# A fitted model's guesses (not simulated directly)

Calculations on hexagonal K2GeF6 (P6_3mc) with ML-r2SCAN meta-GGA yield an electron effective mass along c of 0.68 m_0.
With ML-r2SCAN+rVV10, we obtain for RbCa2Br5 (Immm) an electron effective mass along c of 1.03 m_0.
With ML-r2SCAN+rVV10, we obtain for Na4SiTe4 (P2_12_12_1) an electron effective mass along c of 1.04 m_0.
With ML-r2SCAN+rVV10, we obtain for C12H8ClNO2 (Fdd2) an electron effective mass along c of 5.5 m_0.